Surrogate-model predictions

Task: estimate the ML-estimated r2SCAN+rVV10 result for ZrMo₂(100) on PtSn(101̄0).
Answer: work of separation per unit area 3.55 J m-2

Task: estimate the ML-estimated r2SCAN+rVV10 result for Mo₃Ga(111) on ThNi₂(0001).
Answer: work of separation per unit area 5.16 J m-2

Q: What does ML-estimated r2SCAN+rVV10 give for Pm-3m CuAu3(110) on Fm-3m Co2MnGa(110)?
A: The work of separation per unit area is 3.22 J m-2.

Q: What does ML-estimated r2SCAN+rVV10 give for ScS(100) on RuSe₂(100) (remark: this method failed a lab check: work of separation)?
A: The work of separation per unit area is 1.29 J m-2.

Task: estimate the ML-estimated r2SCAN+rVV10 result for Pnma MoGe2(101) on P6/mmm La10Si8O3(10-10).
Answer: work of separation per unit area 2.63 J m-2

Q: What does ML-estimated r2SCAN+rVV10 give for TiAlN₂(001) [rock salt (100)] on Co₂MnGe(111)?
A: The work of separation per unit area is 3.81 J m-2.

Q: What does ML-estimated r2SCAN+rVV10 give for tetragonal GeO₂(100) on cubic ZnS(100)?
A: The work of separation per unit area is 0.49 J m-2.

Q: What does ML-estimated r2SCAN+rVV10 give for TaC(100) on BaPd(010)?
A: The work of separation per unit area is 1.12 J m-2.

Q: What does ML-estimated r2SCAN+rVV10 give for YNi₂(110) on Nb₃Ge(100)?
A: The work of separation per unit area is 3.97 J m-2.

Task: estimate the ML-estimated r2SCAN+rVV10 result for P4/mbm Hf3Si2(110) on P4/mmm MnPt(101).
Answer: work of separation per unit area 3.78 J m-2

Task: estimate the ML-estimated r2SCAN+rVV10 result for Immm Nb3B4(001) on P42/mnm FeF2(001) (remark: this method failed a lab check: work of separation).
Answer: work of separation per unit area 2.48 J m-2

Q: What does ML-estimated r2SCAN+rVV10 give for AgI(100) on BiF₃(010)?
A: The work of separation per unit area is 0.24 J m-2.